Estimated by a model fitted to DFT

{"compound": "AlTi4N3(0001) [P6_3/mmc]/NdB6(111) [Pm-3m]", "method": "ML-predicted r2SCAN+rVV10", "ideal work of separation [J/m²]": 3.96}
{"compound": "I4/mmm Pa(101) on I4/mmm TiGa3(112)", "method": "ML-predicted r2SCAN+rVV10", "ideal work of separation [J/m²]": 3.09}
{"compound": "InGaAs2(100) [P-4m2] [zincblende (110)]/CdSnP2(101) [I-42d]", "method": "ML-predicted r2SCAN+rVV10", "ideal work of separation [J/m²]": 0.96}
{"compound": "Cu3Al(001) [Pmmn]/PdCoO2(0001) [R-3m]", "method": "ML-predicted r2SCAN+rVV10", "ideal work of separation [J/m²]": 4.76}
{"compound": "AlTi4N3(0001) [P6_3/mmc]/Si3N4(10-10) [P6_3/m]", "method": "ML-predicted r2SCAN+rVV10", "remark": "this method failed a lab check: work of separation", "ideal work of separation [J/m²]": 4.11}
{"compound": "TaB2(10-11) [P6/mmm]/RhSi(100) [P2_13]", "method": "ML-predicted r2SCAN+rVV10", "ideal work of separation [J/m²]": 2.82}
{"compound": "LuIr2(111) [Fd-3m]/BeO2H2(101) [P2_12_12_1]", "method": "ML-predicted r2SCAN+rVV10", "remark": "this method failed a lab check: work of separation", "ideal work of separation [J/m²]": 1.02}
{"compound": "Li3NbO4(100) [I-43m]/MgS(100) [Fm-3m]", "method": "ML-predicted r2SCAN+rVV10", "ideal work of separation [J/m²]": 0.57}
{"compound": "P4/mbm V3B2(110) on C2/m Nb2Se(001)", "method": "ML-predicted r2SCAN+rVV10", "ideal work of separation [J/m²]": 3.02}
{"compound": "Pnma HfSi(110) on P2/c ScNbO4(110)", "method": "ML-predicted r2SCAN+rVV10", "remark": "this method failed a lab check: work of separation", "ideal work of separation [J/m²]": 1.55}
{"compound": "Mg(0001) [P6_3/mmc]/MoTe2(001) [P2_1/m]", "method": "ML-predicted r2SCAN+rVV10", "ideal work of separation [J/m²]": 0.6}
{"compound": "Cu3Au(111) [Pm-3m]/TlCl(110) [Pm-3m]", "method": "ML-predicted r2SCAN+rVV10", "remark": "this method failed a lab check: work of separation", "ideal work of separation [J/m²]": 0.8}